Estimated by a model fitted to DFT

We ran ML-HSE06 hybrid DFT on S on O's site next to Si on Al's site in rhombohedral LaAlO3 in R-3c and found that its E_bind (S(O)⁺⁶ + Si(Al)⁺¹ -> (S(O)–Si(Al))⁺⁷, isolated defects minus complex) is -0.79 eV. We ran ML-estimated HSE06 hybrid DFT on La on Mo's site next to interstitial Mn in 2H-MoS2 in P63/mmc and found that its E_bind (La(Mo)⁻¹ + Mn(i)⁺² -> (La(Mo)–Mn(i))⁺¹, isolated defects minus complex) is 1.05 eV.